According to ML-r2SCAN, Sc2HfNi3 (Cmmm, No. 65) has a plasma frequency ω_p of 5.41 eV.

At the ML-r2SCAN level, a dilute Ag solute in In (I4/mmm) shows a dissolution energy from the elemental solute of 0.30 eV.

At the ML-r2SCAN level, the Ca–Rh antisite pair in YRhCa2 (Cmcm, No. 63) (charge: 0) shows a close anti-site pair energy of 2.45 eV.

At the ML-r²SCAN+rVV10 level, (NH4)2CrO4 (C2/m, No. 12) shows a predicted band gap of 3.26 eV.

At the ML-r²SCAN+rVV10 level, Cd2AuAlSe4 (102) (I-42m, No. 121) (from the bulk band edges) shows a valence band maximum below the vacuum level of 5.68 eV.

At the ML-r2SCAN level, the Ge–Si antisite pair in ordered ZrGe0.5Si0.5 (P21/m, No. 11) (charge: 0) shows a close anti-site pair energy of 0.17 eV.

According to ML-r²SCAN+rVV10 with HSE06 band edges, a tin atom occupying an aluminum lattice site (SnAl) in ordered AgGa0.5Al0.5Te2 (I-4, No. 82) (remark: further charges may be stable) has an acceptor ionization energy (−/0) of 1.23 eV.

At the ML-r²SCAN with HSE06 band edges level, antisite copper on the zinc sublattice (CuZn) in Cu2ZnGeS4 (Pmn21, No. 31) (remark: further charges may be stable) shows an acceptor ionization energy (−/0) of 0.11 eV.

At the ML-r²SCAN+rVV10 level, a bilayer of Y3Te4 (remark: this method failed a lab check) shows a separation work of 0.286 J/m^2.

According to ML-HSE06, a-Si0.91Ti0.06Sc0.03O1.985 (remark: a learned potential made the glass) has a predicted E_g (with band tails) of 5.45 eV.

At the ML-r²SCAN+rVV10 level, non-crystalline antimony-tellurium-selenium-sulfur (31 at.% Sb, 24 at.% Te, 25 at.% Se and 20 at.% S) (remark: a learned potential made the glass) shows a formation energy per atom (E_form) of -0.09 eV atom⁻¹.

At the ML-r²SCAN+U and HSE06 level, NaBiFeTaO6 (R3, No. 146) shows an electronic part of the relative permittivity (ε_el) of 5.12.

According to ML-r²SCAN+rVV10 with HSE06 band edges, a hexagonal WC(11-20)/hexagonal AlN(10-10) Schottky contact, lattice match 2 (remark: this method failed a lab check) has a Schottky barrier Φ_n of 2.59 eV.

According to ML-r2SCAN, the Mo3Nb/a-HfSiO4 interface (remark: a learned potential made the glass; this method failed a lab check) has an eWF of 4.10 eV.

According to ML-r2SCAN, BaAl2O(BO3)2 (10-11) (R32, No. 155) has a valence band maximum below the vacuum level of 5.81 eV.

At the ML-r2SCAN level, Sr10(PO4)6Se (0001) (P-3, No. 147) (from the bulk band edges) shows a valence band maximum below the vacuum level of 4.23 eV.